Task: estimate the ML model of the study of a defect (r2SCAN, against HSE06's band edges, with one trapped carrier's self-interaction removed) result for K on Al's site in AlTaO4 (Pbcn) (remark: further charges may be stable).
Answer: defect formation energy E_f (EF at midgap, most favorable chemical potentials) 5.9 eV

Q: What does ML-r2SCAN with HSE06 band edges give for a germanium-site vacancy in Sr₂GeAs₄ (No. 122) (under the most favorable growth conditions for the defect) (remark: further charges may be stable)?
A: The formation energy with the Fermi level at midgap is 1.2 eV.

Q: What does an ML model of the study of a defect (r2SCAN, against HSE06's band edges) give for a boron dopant on a silicon site in ordered Ge₀.₁₈₇₅Si₀.₈₁₂₅ (No. 1) (remark: further charges may be stable)?
A: The defect formation energy E_f (EF at midgap, most favorable chemical potentials) is 0.7 eV.

Q: What does ML-r2SCAN+rVV10 with HSE06 band edges give for a carbon dopant on an arsenic site in Ga₂BaAs₂ (No. 14) (under the most favorable growth conditions for the defect) (remark: further charges may be stable)?
A: The formation energy with the Fermi level at midgap is 2.1 eV.

Q: What does ML-r2SCAN with HSE06 band edges give for an oxygen-site vacancy in ordered Mg₀.₇₅Zn₀.₂₅O (No. 221) (under the most favorable growth conditions for the defect) (remark: further charges may be stable)?
A: The formation energy with the Fermi level at midgap is 2.4 eV.

Task: estimate the ML-r2SCAN with HSE06 band edges result for a gallium dopant on a germanium site in Ca₃GeO (No. 221) (under the most favorable growth conditions for the defect) (remark: further charges may be stable).
Answer: formation energy with the Fermi level at midgap 0.1 eV

Task: estimate the ML model of the study of a defect (r2SCAN+rVV10, against HSE06's band edges) result for interstitial H in Ho2MgTe4 (Fd-3m) (remark: further charges may be stable).
Answer: defect formation energy E_f (EF at midgap, most favorable chemical potentials) 1.7 eV

Q: What does ML-r2SCAN with HSE06 band edges give for Cr on Mg's site in Mg2Ta2O7 (P21/c) (in the growth that favours it most) (remark: further charges may be stable)?
A: The formation energy with the Fermi level at midgap is -0.8 eV.

Q: What does ML-r2SCAN with HSE06 band edges give for hydrogen at an interstitial site in NbBiO₄ (No. 63) (under the most favorable growth conditions for the defect) (remark: further charges may be stable)?
A: The formation energy with the Fermi level at midgap is -0.1 eV.

Task: estimate the ML model of the study of a defect (r2SCAN, against HSE06's band edges, with one trapped carrier's self-interaction removed) result for F on Se's site in La4O4TeSe (P4/mmm) (remark: further charges may be stable).
Answer: defect formation energy E_f (EF at midgap, most favorable chemical potentials) -0.1 eV

Task: estimate the ML-r2SCAN with HSE06 band edges result for an iron dopant on a gallium site in ordered Ga₀.₅Al₀.₅P (No. 160) (under the most favorable growth conditions for the defect) (remark: further charges may be stable).
Answer: formation energy with the Fermi level at midgap 1.4 eV

Q: What does ML-r2SCAN with HSE06 band edges give for a carbon dopant on an oxygen site in Y₂O₃ (No. 206) (under the most favorable growth conditions for the defect) (remark: further charges may be stable)?
A: The formation energy with the Fermi level at midgap is 3.4 eV.

Task: estimate the ML model of the study of a defect (r2SCAN, against HSE06's band edges, with one trapped carrier's self-interaction removed) result for a chlorine dopant on an oxygen site in CdS₂O₇ (No. 14) (remark: further charges may be stable).
Answer: defect formation energy E_f (EF at midgap, most favorable chemical potentials) 1.7 eV

Q: What does ML-r2SCAN with HSE06 band edges give for a germanium dopant on an oxygen site in SrSO₄ (No. 62) (under the most favorable growth conditions for the defect) (remark: further charges may be stable)?
A: The formation energy with the Fermi level at midgap is 4.5 eV.

Q: What does ML-r2SCAN with HSE06 band edges give for an oxygen dopant on a fluorine site in Bi₄NaF₁₃ (No. 82) (under the most favorable growth conditions for the defect) (remark: further charges may be stable)?
A: The formation energy with the Fermi level at midgap is 0.6 eV.

Task: estimate the ML model of the study of a defect (r2SCAN+rVV10, against HSE06's band edges) result for C on P's site in Ca5La2Sn2As4P6 (Pbam) (remark: further charges may be stable).
Answer: defect formation energy E_f (EF at midgap, most favorable chemical potentials) 3.1 eV

Task: estimate the ML-r2SCAN with HSE06 band edges result for a zinc-site vacancy in ordered ZnTe₀.₅Se₀.₅ (No. 122) (under the most favorable growth conditions for the defect) (remark: further charges may be stable).
Answer: formation energy with the Fermi level at midgap 0.8 eV

Task: estimate the ML model of the study of a defect (r2SCAN, against HSE06's band edges) result for sodium at an interstitial site in Hf₃SiO₈ (No. 1) (remark: further charges may be stable).
Answer: defect formation energy E_f (EF at midgap, most favorable chemical potentials) 2.4 eV

Task: estimate the ML model of the study of a defect (r2SCAN, against HSE06's band edges) result for a nitrogen dopant on a selenium site in CdSe (No. 186) (remark: further charges may be stable).
Answer: defect formation energy E_f (EF at midgap, most favorable chemical potentials) 3.0 eV

Task: estimate the ML model of the study of a defect (r2SCAN, against HSE06's band edges) result for a manganese dopant on a tantalum site in ordered LiTa₀.₁₂₅Nb₀.₈₇₅O₃ (No. 146) (remark: further charges may be stable).
Answer: defect formation energy E_f (EF at midgap, most favorable chemical potentials) 0.5 eV

Task: estimate the ML-r2SCAN with HSE06 band edges result for a titanium dopant on a silver site in SnHgAg₂S₄ (No. 82) (under the most favorable growth conditions for the defect) (remark: further charges may be stable).
Answer: formation energy with the Fermi level at midgap 1.4 eV

Task: estimate the ML model of the study of a defect (r2SCAN, against HSE06's band edges) result for interstitial Cl in CaTiO3 (Pnma) (remark: further charges may be stable).
Answer: defect formation energy E_f (EF at midgap, most favorable chemical potentials) 5.7 eV

Task: estimate the ML-r2SCAN with HSE06 band edges result for the selenium self-interstitial in SnCdAg₂Se₄ (No. 82) (under the most favorable growth conditions for the defect) (remark: further charges may be stable).
Answer: formation energy with the Fermi level at midgap 1.3 eV

Q: What does ML-r2SCAN+rVV10 with HSE06 band edges give for a tin-site vacancy in SnBa₂Te₃ (No. 15) (under the most favorable growth conditions for the defect) (remark: further charges may be stable)?
A: The formation energy with the Fermi level at midgap is 0.5 eV.

Task: estimate the ML model of the study of a defect (r2SCAN, against HSE06's band edges) result for a cobalt dopant on an aluminum site in ordered Al₂CSe₀.₅S₀.₅ (No. 82) (remark: further charges may be stable).
Answer: defect formation energy E_f (EF at midgap, most favorable chemical potentials) 3.0 eV

Task: estimate the ML-r2SCAN+rVV10 with HSE06 band edges result for the indium self-interstitial in YIn₇As₈ (No. 216) (under the most favorable growth conditions for the defect) (remark: further charges may be stable).
Answer: formation energy with the Fermi level at midgap 1.2 eV

Q: What does ML-r2SCAN with HSE06 band edges give for a silicon dopant on a boron site in Li₃BN₂ (No. 14) (under the most favorable growth conditions for the defect) (remark: further charges may be stable)?
A: The formation energy with the Fermi level at midgap is 2.4 eV.

Q: What does ML-r2SCAN with HSE06 band edges give for a silver dopant on a germanium site in GeS₂O₆ (No. 14) (under the most favorable growth conditions for the defect) (remark: further charges may be stable)?
A: The formation energy with the Fermi level at midgap is 3.2 eV.

Q: What does ML-r2SCAN+rVV10 with HSE06 band edges give for N on Te's site in CdAl2Te4 (I-4) (in the growth that favours it most) (remark: further charges may be stable)?
A: The formation energy with the Fermi level at midgap is 2.6 eV.

Task: estimate the ML-r2SCAN with HSE06 band edges result for a nitrogen dopant on a sulfur site in CdSr₅S₆ (No. 12) (under the most favorable growth conditions for the defect) (remark: further charges may be stable).
Answer: formation energy with the Fermi level at midgap 3.2 eV

Q: What does ML-r2SCAN+rVV10 with HSE06 band edges give for N vacancy in TiNBr (P4/nmm) (in the growth that favours it most) (remark: further charges may be stable)?
A: The formation energy with the Fermi level at midgap is 0.1 eV.

Task: estimate the ML-r2SCAN+rVV10 with HSE06 band edges result for a tin dopant on an antimony site in Bi₇Al₇Mg₁₂Sb₈ (No. 186) (under the most favorable growth conditions for the defect) (remark: further charges may be stable).
Answer: formation energy with the Fermi level at midgap 0.2 eV